According to ML-RPBE, Ce2Ti5Zn2Sb2 (114) (space group No. 139) has a ΔE_ads(OH) at the RPBE level of -2.29 eV. According to ML-r²SCAN, CoPb (110) (space group No. 71) has a meta-GGA (r2SCAN) adsorption energy for *F of -0.58 eV. According to an ML model of the study of adsorption in HSE06+D4 (starting from r2SCAN+rVV10's structures), AgMgInTe3 (10-1) (space group No. 8) has an energy of adsorption of CO from the D4-corrected HSE06 hybrid functional of -0.48 eV. According to ML-RPBE, LaNb6Sn6 (0001) (space group No. 191) has a hydrogen adsorption energy calculated with the RPBE functional of -0.99 eV. According to an ML model of the study of adsorption in HSE06+D4 (starting from r2SCAN's structures), Ba3TiP (100) (space group No. 221) has a hydrogen adsorption energy E_ads at the HSE06-D4 level of -0.89 eV. According to an ML model of the study of adsorption in HSE06 (starting from r2SCAN's structures), TaMn2Co4Ir (013) (space group No. 38) has an energy of adsorption of CO from the Heyd–Scuseria–Ernzerhof (HSE06) functional of -2.19 eV. According to ML-RPBE, SbAuTe (100) (space group No. 12) has a nitrogen adsorption energy calculated with the RPBE functional of 1.92 eV. At the ML-RPBE level, the (10-2) surface of BaYGe2 (space group P21/m) shows a hydrogen adsorption energy calculated with the RPBE functional of -0.30 eV. At the ML-r²SCAN level, CaLaNi8C2 (001) (space group No. 99) shows a meta-GGA (r2SCAN) adsorption energy for *N of -0.91 eV. According to ML-RPBE, MnRuAs6 (10-1) (space group No. 12) has a hydrogen adsorption energy calculated with the RPBE functional of -0.02 eV. At the ML-RPBE level, TiPdMn2 (111) (space group No. 216) shows an oxygen adsorption energy calculated with the RPBE functional of -1.90 eV. According to ML-RPBE, the (111) surface of Y2Ag3Zn (space group Pmm2) has a nitrogen adsorption energy calculated with the RPBE functional of -1.12 eV. At the ML-RPBE level, the (001) surface of MgCoSn2 (space group Cmcm) shows a hydrogen adsorption energy calculated with the RPBE functional of -0.17 eV. According to an ML model of the study of adsorption in HSE06 (starting from r2SCAN's structures), La2Ge (0001) (space group No. 166) has a DFT-HSE06 adsorption energy of atomic hydrogen of -0.91 eV. At the ML model of the study of adsorption in HSE06 (starting from r2SCAN's structures) level, Ga5RuSi3O15 (001) (space group No. 2) shows a DFT-HSE06 adsorption energy of atomic hydrogen of -0.74 eV. According to ML-RPBE, PtCuAl2 (001) (space group No. 59) has a ΔE_ads(COOH) at the RPBE level of -0.65 eV. At the ML-RPBE level, Gd9Be3Zn4Co (0001) (space group No. 187) shows a nitrogen adsorption energy calculated with the RPBE functional of -2.03 eV. According to ML-r²SCAN, NbCuSi2 (001) (space group No. 129) has an E_ads of OH (r2SCAN) of -0.71 eV. At the ML-RPBE level, SrSi8Sb3 (100) (space group No. 12) shows a ΔE_ads(OH) at the RPBE level of -1.50 eV. At the ML-r²SCAN level, Y2Ge4Sb3Rh9 (132) (space group No. 81) shows an E_ads of CO (r2SCAN) of -2.01 eV. According to ML-r²SCAN, PrPdGe (101) (space group No. 62) has a meta-GGA (r2SCAN) adsorption energy for *F of -2.41 eV. According to an ML model of the study of adsorption in HSE06+D4 (starting from r2SCAN's structures), lanthanum bismuthide (110) (space group No. 221) has an oxygen adsorption energy E_ads at the HSE06-D4 level of -1.55 eV. At the ML-RPBE level, V5Ru4Pt (110) (space group No. 123) shows a ΔE_ads(OOH) at the RPBE level of 2.08 eV. According to ML-RPBE, Zr2Ga3Sn7W21 (110) (space group No. 115) has a ΔE_ads(OH) at the RPBE level of -1.16 eV.